Properties predicted by machine learning for materials that may not exist (not simulated directly).

When rhombohedral CoCu2HfTa4 (space group R-3m) is calculated with ML-r²SCAN, the spin polarisation at Fermi level is 4 %.
When orthorhombic Be5Cd10O3Rh18 (space group Pbcm) is calculated with ML-r²SCAN, the estimated band gap with spin-orbit coupling is 0.00 eV.
We ran ML-r²SCAN+rVV10 on a film of HgCdTe2(100) [zincblende (110)] on cubic CuI(100), fit 2 and found that its shortest distance across is 2.51 Å.
When cubic InLa7 (space group Fm-3m) is calculated with ML-r²SCAN, the interband ε2 (5 eV) is 3.92.
When Bi2BaO4 (space group Cmce) is calculated with ML-GW (G₀W₀@r²SCAN), the estimated band gap with spin-orbit coupling is 2.74 eV.
When monoclinic Ca5CdO6 (space group C2/m) (calculated at 300 K) is calculated with ML-r²SCAN+U, the heat capacity weighted anharmonic linewidth percent of frequency is 2.31.
When tetragonal Hf5Si3 (space group I4/mcm) is calculated with ML-r²SCAN, the highest phonon frequency is 390 cm-1.
We ran ML-r²SCAN shifted to the HSE06 gap on tetragonal BCu2InS4 (space group I-4) and found that its estimated onset above band gap is 0.083 eV.
When hexagonal Br4H2LuY (space group P-6m2) is calculated with ML-r²SCAN+rVV10 shifted to the HSE06 gap, the refractive index at 589 nm (along c) is 2.07.
We ran ML-r²SCAN+rVV10 on tetragonal BiLaS (space group P4/nmm) and found that its interband ε2 (1.25 eV) is 4.05.
When tetragonal Hf2RuZn2 (space group I4/mmm) is calculated with ML-r²SCAN, the lowest plasmon is 15.1 eV.
When monoclinic BaO6PtSc2 (space group P2_1/c) is calculated with ML-r²SCAN with spin–orbit coupling, the r2SCAN gap with the coupling is 2.33 eV.